Estimates, from a fitted model

compound | ML-estimated band gap energy [eV]
Cs0.6Rb0.4NbWO6: 3.40
Bi4O8PTl: 2.87
NbO3: 3.06
Bi2Zr1.5Hf0.5O7: 3.20
In3CsTe5: 1.55
GdMg0.01Zn0.99AgAs2: 0.56
Sc0.9Sb0.1InSe3: 1.44
Cu2RbI3: 3.48
Cs3TaW3O13: 3.44
Sr5(Al7O13)2: 6.39
KHg0.99Cd0.01As: 0.12
Sn3Cr2Li6Ba3S15: 1.75
Lu0.2Tm0.8VO4: 3.67
SnRb2IBr5: 2.20
CdCeLa2O6: 3.08
Sr0.7Ba0.3KZrF7: 8.18